# Values estimated by a neural network for real and hypothetical materials (not calculations)

ML-r²SCAN run on orthorhombic Sr₃CdO₄ (space group Pmmn) finished: compression modulus = 86 GPa
ML-r²SCAN run on film of Ti₃Ag on a-HfO₂ (remark: a learned potential made the glass; this method failed a lab check) finished: Φ_m,eff = 3.58 eV
ML-r²SCAN run on glassy (ZnO)₀.₈₄₄(In₂O₃)₀.₁₃₉(Ga₂O₃)₀.₀₁₇ (remark: a learned potential made the glass) finished: DC dielectric constant = 13.4
an ML model of a learned potential run on glassy Si₀.₅₁Sc₀.₄₉O₁.₅₀₄N₀.₁₆₇ finished: density ρ = 3.05 g/cc